Output of a DFT surrogate for possibly hypothetical materials:

With ML-r²SCAN, quasi-harmonic to first order, we obtain for Al₈ZrC₇ in R3̄m an average linear CTE at 300 K (r2SCAN) of 6 ppm/K.